Q: What does ML-r2SCAN+rVV10 give for single-layer MoSi2N4 supported on IrO2(110)?
A: The rigid work of separation is 0.51 J m-2.

Q: What does ML-r2SCAN+rVV10 give for single-layer GeSe supported on RuAl(110)?
A: The rigid work of separation is 3.11 J m-2.

Q: What does ML-r2SCAN+rVV10 give for single-layer BiOBr supported on Ti2CCl2?
A: The rigid work of separation is 0.23 J m-2.

Q: What does ML-r2SCAN+rVV10 give for single-layer GaS supported on IrTe2?
A: The rigid work of separation is 0.24 J m-2.

Task: estimate the ML-r2SCAN+rVV10 result for single-layer ZrS3 supported on V(110).
Answer: rigid work of separation 6.04 J m-2

Task: estimate the ML-r2SCAN+rVV10 result for single-layer GeSe supported on Sb(0001).
Answer: rigid work of separation 0.36 J m-2

Q: What does ML-r2SCAN+rVV10 give for single-layer Sb2Te3 supported on Mg(0001)?
A: The rigid work of separation is 0.75 J m-2.

Q: What does ML-r2SCAN+rVV10 give for monolayer PdSe2 on Cu(111)?
A: The rigid work of separation is 1.87 J m-2.